crystalline NbZnN2 on amorphous Al2O3 | ML-r²SCAN (remark: a learned potential made the glass; this method failed a lab check) | effective work function: 3.7 eV
a-HfSiO<sub>4</sub>–crystalline Mo<sub>3</sub>YC<sub>4</sub> interface, with 7 O/nm² at the interface | ML-r²SCAN (remark: a learned potential made the glass; this method failed a lab check) | effective work function: 4.3 eV
a-Al<sub>2</sub>O<sub>3</sub>–crystalline AuTi interface, with 4.5 O/nm² at the interface | ML-r²SCAN (remark: a learned potential made the glass; this method failed a lab check) | effective work function: 4.4 eV
largely disordered TiSr on amorphous Al2O3 with 2 O/nm² between them | ML-r²SCAN (remark: a learned potential made the glass; this method failed a lab check) | effective work function: 3.1 eV
a-HfO<sub>2</sub>–Ni<sub>3</sub>Zn interface | ML-r²SCAN (remark: a learned potential made the glass; this method failed a lab check) | effective work function: 4.1 eV
Zn3Ta on amorphous Al2O3 with 4.5 O/nm² between them | ML-r²SCAN (remark: a learned potential made the glass; this method failed a lab check) | effective work function: 4.6 eV
crystalline Nb3Y on amorphous SiO2 | ML-r²SCAN (remark: a learned potential made the glass; this method failed a lab check) | effective work function: 3.4 eV
a-HfO<sub>2</sub>–crystalline MoW interface, with 4.5 O/nm² at the interface | ML-r²SCAN (remark: a learned potential made the glass; this method failed a lab check) | effective work function: 4.2 eV
a-Al<sub>2</sub>O<sub>3</sub>–Si<sub>3</sub>Mo interface | ML-r²SCAN (remark: a learned potential made the glass; this method failed a lab check) | effective work function: 4.1 eV
crystalline Hf3VN4 on amorphous ZrO2 with 2 O/nm² between them | ML-r²SCAN (remark: a learned potential made the glass; this method failed a lab check) | effective work function: 3.6 eV
a-SiO<sub>2</sub>–HfAu interface | ML-r²SCAN (remark: a learned potential made the glass; this method failed a lab check) | effective work function: 4.0 eV
largely disordered Al3Pt on amorphous Al2O3 with 7 O/nm² between them | ML-r²SCAN (remark: a learned potential made the glass; this method failed a lab check) | effective work function: 3.5 eV
a-ZrO<sub>2</sub>–largely disordered RuY interface, with 2 O/nm² at the interface | ML-r²SCAN (remark: a learned potential made the glass; this method failed a lab check) | effective work function: 3.4 eV
a-Al<sub>2</sub>O<sub>3</sub>–SrZn interface | ML-r²SCAN (remark: a learned potential made the glass; this method failed a lab check) | effective work function: 3.3 eV
a-ZrO<sub>2</sub>–Sr<sub>3</sub>Ta interface | ML-r²SCAN (remark: a learned potential made the glass; this method failed a lab check) | effective work function: 3.5 eV
a-ZrO<sub>2</sub>–crystalline Zr<sub>3</sub>ScN<sub>4</sub> interface, with 7 O/nm² at the interface | ML-r²SCAN (remark: a learned potential made the glass; this method failed a lab check) | effective work function: 4.2 eV
a-SiO<sub>2</sub>–HfW interface | ML-r²SCAN (remark: a learned potential made the glass; this method failed a lab check) | effective work function: 3.8 eV
Pd3La on amorphous ZrO2 | ML-r²SCAN (remark: a learned potential made the glass; this method failed a lab check) | effective work function: 4.0 eV
crystalline Re3Ir on amorphous SiO2 | ML-r²SCAN (remark: a learned potential made the glass; this method failed a lab check) | effective work function: 4.7 eV
a-HfO<sub>2</sub>–TiPt interface | ML-r²SCAN (remark: a learned potential made the glass; this method failed a lab check) | effective work function: 3.8 eV
a-HfSiO<sub>4</sub>–Os<sub>3</sub>Al interface | ML-r²SCAN (remark: a learned potential made the glass; this method failed a lab check) | effective work function: 4.4 eV
a-Al<sub>2</sub>O<sub>3</sub>–crystalline Zr<sub>3</sub>MoC<sub>4</sub> interface | ML-r²SCAN (remark: a learned potential made the glass; this method failed a lab check) | effective work function: 3.9 eV
a-ZrO<sub>2</sub>–RuV interface | ML-r²SCAN (remark: a learned potential made the glass; this method failed a lab check) | effective work function: 4.1 eV
Ti3Ag on amorphous HfSiO4 | ML-r²SCAN (remark: a learned potential made the glass; this method failed a lab check) | effective work function: 3.9 eV
a-ZrO<sub>2</sub>–Ru<sub>3</sub>V interface | ML-r²SCAN (remark: a learned potential made the glass; this method failed a lab check) | effective work function: 4.3 eV
a-HfO<sub>2</sub>–Ag<sub>3</sub>Y interface | ML-r²SCAN (remark: a learned potential made the glass; this method failed a lab check) | effective work function: 3.5 eV
a-HfO<sub>2</sub>–Ti<sub>3</sub>Ca interface | ML-r²SCAN (remark: a learned potential made the glass; this method failed a lab check) | effective work function: 3.2 eV
a-Al<sub>2</sub>O<sub>3</sub>–crystalline TaC interface, with 2 O/nm² at the interface | ML-r²SCAN (remark: a learned potential made the glass; this method failed a lab check) | effective work function: 4.9 eV
RhZr on amorphous SiO2 | ML-r²SCAN (remark: a learned potential made the glass; this method failed a lab check) | effective work function: 3.7 eV
a-Al<sub>2</sub>O<sub>3</sub>–crystalline VAlC<sub>2</sub> interface | ML-r²SCAN (remark: a learned potential made the glass; this method failed a lab check) | effective work function: 3.7 eV
a-ZrO<sub>2</sub>–crystalline Mo<sub>3</sub>ZrN<sub>4</sub> interface, with 4.5 O/nm² at the interface | ML-r²SCAN (remark: a learned potential made the glass; this method failed a lab check) | effective work function: 4.7 eV
a-ZrO<sub>2</sub>–SbPt interface | ML-r²SCAN (remark: a learned potential made the glass; this method failed a lab check) | effective work function: 4.7 eV